These calculated values have been blurred a little, so none is exact

We ran approximate r2SCAN meta-GGA on S_{i} migration in tetragonal zirconium silicate (space group I41/amd, #141) (zircon-type, 2+ charge state) and found that its E_mig along [0 0 1] is 1.22 eV.
We ran approximate HSE06 hybrid DFT on the complex formed by P at the Si position and Sb at the Si position in zinc blende SiGe (ordered alloy phase) (remark: P_Si(+1) can rearrange into a lower defect) and found that its E_b (positive if bound) for neutral defects is -0.63 eV.
We ran approximate r2SCAN meta-GGA on V_{Ti}-mediated Si_{Ti} diffusion in tetragonal titanium dioxide (space group I41/amd, #141) (anatase, 4- charge state) and found that its E_mig along [1 0 0] is 2.53 eV.
When a vacancy of Zr next to interstitial H in monoclinic ZrO2 (space group P21/c) is calculated with approximate HSE06 hybrid DFT (remark: the host may rearrange around v_Zr–H_i(0); the host may rearrange around v_Zr(0); v_Zr can rearrange into a lower defect), the E_b (positive if bound) for neutral defects is 4.52 eV.
We ran approximate HSE06 hybrid DFT on the complex formed by Na at the Mg position and an O vacancy in rock salt magnesium oxide and found that its acceptor ionization energy (-/0) is 4.59 eV.
We ran approximate HSE06 hybrid DFT on the complex formed by La at the Hf position and an O vacancy in tetragonal hafnium silicate (space group I41/amd, #141) and found that its ε(3-/2-) − E_v is 7.31 eV.
We ran approximate HSE06 hybrid DFT on V_{Cd}-mediated Na_{Cd} diffusion in cubic cadmium telluride (space group F-43m, #216) (zinc-blende, 3- charge state) (remark: The guest and the vacancy have formal charges of one sign, so they may repel, and be kept together only by the definition; In r2SCAN a form with the empty site further from the guest, or the host further rearranged, lies up to 0.2 eV below the lowest compact form) and found that its barrier to long-range migration in three dimensions is 1.45 eV.
We ran approximate HSE06 hybrid DFT on the complex formed by Be at the Si position and Sc at the Si position in 4H-silicon carbide (remark: Be_Si–Sc_Si(+1) can rearrange into a lower defect; Be_Si–Sc_Si can rearrange into a lower defect) and found that its E_b (positive if bound) for (Be_{Si}-Sc_{Si})• from Be_{Si}× + Sc_{Si}× + h⁺ is 1.61 eV.
When the complex formed by Sn at the Ga position and a Zn-on-Ga antisite defect in monoclinic IGZO (space group P2/m, #10) (ordered alloy phase) is calculated with approximate HSE06 hybrid DFT, the ε(0/+) − E_v is 0.19 eV.
When La on Zr's site next to interstitial H in HfZrO4 (space group Pc) (an ordered alloy) is calculated with approximate HSE06 hybrid DFT, the E_c − ε(2-/0) is 1.45 eV.
We ran approximate HSE06 hybrid DFT on C on B's site next to a vacancy of N in BN (space group F-43m) (remark: C_B–v_N can rearrange into a lower defect) and found that its ε(0/+) − E_v is 3.26 eV.
We ran approximate HSE06 hybrid DFT on the complex formed by Ti at the Al position and Zr at the Al position in alpha-alumina and found that its E_b (positive if bound) for (Ti_{Al}-Zr_{Al})× from Ti_{Al}× + Zr_{Al}× is 1.53 eV.
When the complex formed by C at the O position and an O vacancy in monoclinic hafnium oxide is calculated with approximate HSE06 hybrid DFT (remark: C_O–v_O(+8) may not be converged; the host may rearrange around C_O(+6); C_O(+6) may not be converged), the E_b (positive if bound) for (C_{O}-V_{O})•••••••• from C_{O}•••••• + V_{O}•• is -2.29 eV.
We ran approximate HSE06 hybrid DFT on the complex formed by Cd at the In position and N at the P position in ZB indium phosphide and found that its E_b (positive if bound) for E_F at the VBM is 0.08 eV.
We ran approximate HSE06 hybrid DFT on the complex formed by a substitutional Si dopant and a native C interstitial in cubic diamond (carbon) and found that its E_b (positive if bound) for E_F at the VBM is 0.82 eV.
We ran approximate HSE06 hybrid DFT on the complex formed by As at the Ge position and N at the O position in rutile germanium dioxide and found that its E_b (positive if bound) for E_F at the CBM is 0.71 eV.